Calculated results with some random noise added

Within approximate DFT-HSE06, the (N_C + Ga_Si) complex in 4H-silicon carbide is found to have a binding energy (positive if they attract) (Fermi level at the conduction band's bottom) of 0.96 eV.
Within approximate DFT-r2SCAN, Caᵢ diffusion in beryllia (No. 186) (wurtzite, charge state +2) (remark: r2SCAN's barrier changed by +0.30 eV from the smaller supercell to the larger, so it may not be converged in the cell's size) is found to have a migration barrier (within the (0 0 1) plane) of 1.48 eV.
The (Gaᵢ + Ca_Ga) complex in monoclinic gallium(III) oxide was studied in approximate DFT-HSE06, where its binding energy (positive if they attract) (Fermi level at mid-gap) equals 1.6 eV.
Within approximate DFT-r2SCAN, Sbᵢ diffusion in stannous oxide (No. 129) (tetragonal, charge state -1) is found to have a migration barrier (within the (0 0 1) plane) of 0.82 eV.
Within approximate DFT-HSE06, the (Vac_In + Si_In) complex in CuAu-I ordered In₀.₅Ga₀.₅As (No. 115) (ordered alloy structure) (remark: v_In can rearrange into a lower defect) is found to have a binding energy (positive if they attract) (Fermi level at the valence band's top) of 0.11 eV.
Within approximate DFT-r2SCAN, Sc migration by the vacancy mechanism in TiO2 (I41/amd) (anatase, on Ti's site, paired with a vacancy of Ti, charge -5) (remark: The guest and the vacancy have formal charges of one sign, so they may repel, and be kept together only by the definition) is found to have a migration barrier (within the (1 0 -1) plane) of 2.56 eV.
Cᵢ diffusion in magnesia (charge state 0, unpaired electrons: 2) was studied in approximate DFT-HSE06, where its migration barrier (in all three dimensions) equals 2.89 eV.
The (Ti_Hf + La_Zr) complex in ordered Hf₀.₅Zr₀.₅O₂ (No. 7) (ordered alloy structure) was studied in approximate DFT-HSE06, where its binding energy (positive if they attract) (Fermi level at mid-gap) equals -0.01 eV.
Oᵢ diffusion in zinc sulphide (No. 216) (zinc-blende, charge state 0) was studied in approximate DFT-HSE06, where its migration barrier (in all three dimensions) equals 1.95 eV.
W migration by the vacancy mechanism in TiC (Fm-3m) (rock-salt, on Ti's site, paired with a vacancy of Ti) was studied in approximate DFT-r2SCAN (remark: The C atoms round a vacancy of Ti can bond to each other in many ways, of which a search meets only some), where its migration barrier (in all three dimensions) equals 6.82 eV.
The (Vac_Ge + S_Ge) complex in germanium was studied in approximate DFT-HSE06, where its binding energy (positive if they attract) (S_Ge(+1) + v_Ge(-1) → S_Ge–v_Ge(0)) equals 2.45 eV.
The (Ta_Hf + C_O) complex in hafnia (No. 29) was studied in approximate DFT-HSE06 (remark: C_O–Ta_Hf(+7) may not be converged; the host may rearrange around C_O(+6); C_O(+6) may not be converged), where its binding energy (positive if they attract) (Fermi level at the host's own trapped hole's level) equals -1.64 eV.